Estimates for ideal, clean interfaces

When P4/nmm HfSiS(001) on Pm-3m TbMg(110) is calculated with ML-estimated r2SCAN+rVV10, the work of separation W$_{sep}$ is 1.46 J m-2.
When a hexagonal Zr (10-11)/fcc Pt (100) stack is calculated with ML-estimated r2SCAN+rVV10, the work of separation W$_{sep}$ is 6.31 J m-2.
We ran ML-estimated r2SCAN+rVV10 on a hexagonal NiSb (0001)/rhombohedral CaCO$_{3}$ (0001) stack (remark: this method failed a lab check: work of separation) and found that its work of separation W$_{sep}$ is 0.91 J m-2.
We ran ML-estimated r2SCAN+rVV10 on an AuCu3-type TmIn$_{3}$ (100)/cubic MnS (100) stack (remark: this method failed a lab check: work of separation) and found that its work of separation W$_{sep}$ is 1.03 J m-2.
We ran ML-estimated r2SCAN+rVV10 on a tetragonal Pt$_{3}$Ge (112)/B2 TbMg (100) stack and found that its work of separation W$_{sep}$ is 4.11 J m-2.
When a cubic LaRh$_{2}$ (111)/tetragonal CoPt (101) stack is calculated with ML-estimated r2SCAN+rVV10, the work of separation W$_{sep}$ is 3.23 J m-2.
We ran ML-estimated r2SCAN+rVV10 on a TaN (10-11) (P-62m)/double perovskite Ca$_{3}$WO$_{6}$ (010) stack (remark: this method failed a lab check: work of separation) and found that its work of separation W$_{sep}$ is 2.2 J m-2.
When Fm-3m LaMg3(110) on P63/mmc Ti2GaC(0001) is calculated with ML-estimated r2SCAN+rVV10, the work of separation W$_{sep}$ is 2.73 J m-2.
We ran ML-estimated r2SCAN+rVV10 on a tetragonal CuGaSe$_{2}$ (110)/orthorhombic ZrGeTe$_{4}$ (010) stack and found that its work of separation W$_{sep}$ is 0.31 J m-2.
When a fcc Cu (111)/cubic MgSe (100) stack is calculated with ML-estimated r2SCAN+rVV10 (remark: this method failed a lab check: work of separation), the work of separation W$_{sep}$ is 1.01 J m-2.
We ran ML-estimated r2SCAN+rVV10 on a trigonal SiTe$_{2}$ (01-11)/cubic GeTe (100) stack (remark: this method failed a lab check: work of separation) and found that its work of separation W$_{sep}$ is 0.25 J m-2.
We ran ML-estimated r2SCAN+rVV10 on Ta (110) in contact with Mg-ended cubic perovskite-type KMgF$_{3}$ (001) (remark: this method failed a lab check: a work of adhesion's change between two substrates) and found that its work of separation W$_{sep}$ is 0.61 J m-2.
When a fcc Pd (111)/zinc-blende BeTe (110) stack is calculated with ML-estimated r2SCAN+rVV10 (remark: this method failed a lab check: work of separation), the work of separation W$_{sep}$ is 1.89 J m-2.
We ran ML-estimated r2SCAN+rVV10 on a hcp Er (0001)/rhombohedral RbLaO$_{2}$ (0001) stack (remark: this method failed a lab check: work of separation) and found that its work of separation W$_{sep}$ is 0.26 J m-2.
We ran ML-estimated r2SCAN+rVV10 on a hexagonal Co (0001)/hexagonal NbB$_{2}$ (10-11) stack and found that its work of separation W$_{sep}$ is 4.2 J m-2.
We ran ML-estimated r2SCAN+rVV10 on a rhombohedral NaYS$_{2}$ (0001)/monoclinic Y$_{2}$Si$_{2}$O$_{7}$ (110) stack and found that its work of separation W$_{sep}$ is 0.66 J m-2.